Predictions of a model fitted to DFT for possibly hypothetical materials.

When YbNi3B (space group Pm-3m) is calculated with ML-r2SCAN meta-GGA, the formation energy is -0.3 eV per atom.
We ran ML-r2SCAN+rVV10 on glassy Se36Ti34Te23Ag7 (remark: a learned potential made the glass) and found that its density is 5.2 g/cm³.
When Na2Te4O9 (space group P-1) is calculated with ML-r2SCAN+rVV10, the hole mass is 3.0 m_e.
We ran ML-r2SCAN meta-GGA on Y3FeO6 (space group P-1) and found that its shear modulus is 65 GPa.
When In6Cu3Ag3Au2Se16 (space group R3m) is calculated with ML-r2SCAN meta-GGA, the estimated band gap is 0.0 eV.
We ran ML-r2SCAN with hybrid band edges on In2AsP covered by amorphous PrGaO3 (remark: a learned potential made the glass; this method failed a lab check; 4f levels left out) and found that its electron barrier is 2.2 eV.
When a neutral vacant scandium site (Va_Sc) in ScZnCu2 (space group P4/mmm) (Sc-rich) is calculated with ML-r2SCAN meta-GGA, the formation energy is 1.8 eV.
When BiZnNpO6 (space group P4332) is calculated with ML-r2SCAN+U and PBEsol+U, the electronic permittivity is 7.2.